| formula | space group | theory | result |
|---|---|---|---|
| YVPt<sub>2</sub>Sn<sub>2</sub> | Pmn2<sub>1</sub> | ML-DFT-HSE06 | optical dielectric constant 19 |
| BaSrCuSi<sub>3</sub>Ni<sub>4</sub> | Amm2 | ML-DFT-r2SCAN | B<sub>0</sub> 81 GPa |